Machine-learning estimates, not calculations

Compound & Theory & Remark & W_sep [J/m^2] \\
\hline
film of orthorhombic TiGe2(111) on CsCl-type TlCl(110) & ML-predicted r²SCAN+rVV10 & this method failed a lab check: work of separation & 0.38 \\
film of tetragonal SrGa4(103) on tetragonal K2UO4(001) & ML-predicted r²SCAN+rVV10 & this method failed a lab check: work of separation & 0.52 \\